These calculated values have been blurred a little, so none is exact.

Turning to the InₓAl₁₋ₓP (x = 0.1875)–InₓAl₁₋ₓP (x = 0.375) heterointerface on GaAs(001), the approximate HSE06+SOC hole barrier from the first layer into the second amounts to about 0.22 eV.
Estimated segregation energy (from the interior of Al0.25Ga0.75As) for substitutional In on the Al or Ga site at the Al₀.₂₅Ga₀.₇₅As/GaAs(001) heterointerface (0.78×10¹⁴/cm²) (approximate r2SCAN meta-GGA): about -0.03 eV.
This section concerns F substituting for O complexed with Zn substituting for Sn in tetragonal rutile stannic oxide, whose binding energy (positive if they attract) (between neutral defects) in approximate HSE06 hybrid DFT is about 3.6 eV.
For P_As at the In₀.₂₅Ga₀.₇₅As/GaAs(001) interface (1.56×10¹⁴/cm²), the segregation energy (from the interior of In0.25Ga0.75As) expected from approximate HSE06 hybrid DFT is about 0.0 eV.
For reference, the approximate r2SCAN+rVV10 with HSE06 band edges hole barrier from the lower sheet into the upper for a SnSe₂/GeI₂ heterobilayer (remark: this method failed a lab check: barrier for holes) is about 0.60 eV.
When As substituting for N complexed with B substituting for Ga in hexagonal gallium(III) nitride is treated with approximate HSE06 hybrid DFT, the binding energy (positive if they attract) (between neutral defects) is about 0.27 eV.
For WB2 on AlN(10-10) (remark: this method failed its lab check), the hole barrier at the approximate r2SCAN with HSE06 band edges level of theory is about 2.83 eV.
With exchange and correlation described by approximate r2SCAN+rVV10, the work of separation for Ru (0001) deposited on WB (110) (remark: this method failed its lab check) is about 4.3 J/m².
For C on O's site next to Ti on Al's site in alpha-Al2O3 (R-3c) (remark: C_O–Ti_Al(+5) may not be converged; C_O(+4) may not be converged), the binding energy (positive if they attract) (C_O(+4) + Ti_Al(+1) → C_O–Ti_Al(+5)) at the approximate HSE06 hybrid DFT level of theory is -1.17 eV.
Entry for B on Ga's site next to C on N's site in wurtzite GaN (P63mc): approximate r2SCAN meta-GGA lowest energy found relative to the nearest pair (charge -1, 3.23 Å apart) = about 0.52 eV.
